{"compound": "Nb2MoO6", "space_group": "Pbcn", "system": "Ta-for-Mo substitution, under the most favorable growth conditions for the defect", "method": "ML-r2SCAN with HSE06 band edges", "remark": "further charges may be stable", "defect formation enthalpy with the Fermi energy at midgap [eV]": 0.27}
{"compound": "CdS", "space_group": "F-43m", "system": "interstitial Li", "method": "an ML model of the study of a defect (r2SCAN, against HSE06's band edges)", "remark": "further charges may be stable", "defect formation energy (DFE) with EF at the center of the band gap, under defect-favoring growth conditions [eV]": -0.40}
{"compound": "RhAs2", "space_group": "P21/c", "system": "C-for-As substitution, under the most favorable growth conditions for the defect", "method": "ML-r2SCAN with HSE06 band edges", "remark": "further charges may be stable", "defect formation enthalpy with the Fermi energy at midgap [eV]": 3.43}
{"compound": "tetragonal double perovskite Ba2YTaO6", "system": "H interstitial", "method": "an ML model of the study of a defect (r2SCAN, against HSE06's band edges)", "remark": "further charges may be stable", "defect formation energy (DFE) with EF at the center of the band gap, under defect-favoring growth conditions [eV]": 1.04}
{"compound": "GeP", "space_group": "C2/m", "system": "interstitial H", "method": "an ML model of the study of a defect (r2SCAN+rVV10, against HSE06's band edges)", "remark": "further charges may be stable", "defect formation energy (DFE) with EF at the center of the band gap, under defect-favoring growth conditions [eV]": 1.54}
{"compound": "CdAl4As4Se", "space_group": "R3m", "system": "B-for-As substitution, under the most favorable growth conditions for the defect", "method": "ML-r2SCAN with HSE06 band edges", "remark": "further charges may be stable", "defect formation enthalpy with the Fermi energy at midgap [eV]": 1.98}
{"compound": "BaCaTe4", "space_group": "P4/nbm", "system": "As on Te's site, in the growth that favours it most", "method": "ML-r2SCAN+rVV10 with HSE06 band edges", "remark": "further charges may be stable", "defect formation enthalpy with the Fermi energy at midgap [eV]": 0.74}
{"compound": "KNa4PO5", "space_group": "P-1", "system": "vacancy on the Na sublattice, under the most favorable growth conditions for the defect", "method": "ML-r2SCAN with HSE06 band edges", "remark": "further charges may be stable", "defect formation enthalpy with the Fermi energy at midgap [eV]": -0.17}
{"compound": "Na5La4Ge4O16F", "space_group": "I-4", "system": "Tb-for-Na substitution, under the most favorable growth conditions for the defect", "method": "ML-r2SCAN with HSE06 band edges", "remark": "further charges may be stable", "defect formation enthalpy with the Fermi energy at midgap [eV]": -0.15}
{"compound": "SrO", "space_group": "Fm-3m", "system": "N-for-O substitution, under the most favorable growth conditions for the defect", "method": "ML-r2SCAN with HSE06 band edges", "remark": "further charges may be stable", "defect formation enthalpy with the Fermi energy at midgap [eV]": 1.00}
{"compound": "MgSe", "space_group": "P42/mmc", "system": "vacancy on the Mg sublattice, under the most favorable growth conditions for the defect", "method": "ML-r2SCAN with HSE06 band edges", "remark": "further charges may be stable", "defect formation enthalpy with the Fermi energy at midgap [eV]": 1.42}
{"compound": "SrLaInO4", "space_group": "Pca21", "system": "N on O's site, in the growth that favours it most", "method": "ML-r2SCAN with HSE06 band edges", "remark": "further charges may be stable", "defect formation enthalpy with the Fermi energy at midgap [eV]": 2.55}
{"compound": "Mg2Ti3O8", "space_group": "P63mc", "system": "Al-for-Mg substitution, under the most favorable growth conditions for the defect", "method": "ML-r2SCAN with HSE06 band edges", "remark": "further charges may be stable", "defect formation enthalpy with the Fermi energy at midgap [eV]": -1.68}
{"compound": "Sc11Nb3O24", "space_group": "P1", "system": "N-for-O substitution", "method": "an ML model of the study of a defect (r2SCAN, against HSE06's band edges)", "remark": "further charges may be stable", "defect formation energy (DFE) with EF at the center of the band gap, under defect-favoring growth conditions [eV]": 1.77}
{"compound": "LiAsF6", "space_group": "R-3", "system": "Cd-for-As substitution, under the most favorable growth conditions for the defect", "method": "ML-r2SCAN with HSE06 band edges", "remark": "further charges may be stable", "defect formation enthalpy with the Fermi energy at midgap [eV]": 3.42}
{"compound": "BAs", "space_group": "F-43m", "system": "C on As's site", "method": "an ML model of the study of a defect (r2SCAN, against HSE06's band edges)", "remark": "further charges may be stable", "defect formation energy (DFE) with EF at the center of the band gap, under defect-favoring growth conditions [eV]": 1.57}